Please note that all values here are machine-learned estimates of the indicated method's results, not actual calculations or measurements. Some random noise has been added.

This section concerns an extra W atom between lattice sites added to the vacancy-centred ZnV cluster in silicon (Si) (remark: all defects neutral), whose incremental interstitial binding energy in surrogate HSE06 is 2.4 eV.
Method: surrogate r2SCAN; property: segregation energy (minimum dopant energy over interface sites minus its energy within the semiconductor); structure: the Mg_Ge substitutional defect at the buried interface of a-La$_{0.6}$Al$_{0.4}$O$_{1.5}$-covered Ge (100) (remark: an idealized interface; a learned potential made the glass); value: about -2.15 eV.
According to surrogate HSE06, the binding energy Eb (neutral defects, > 0 is attractive) for Sb on N's site next to Se on N's site in wurtzite GaN (P63mc) equals about 0.2 eV.
Modelling the 1NN complex of Sb substituting for S with a single Be atom replacing Mo in monolayer MoS$_2$ with surrogate HSE06, one finds that the neutral-pair binding energy is about 2.0 eV.
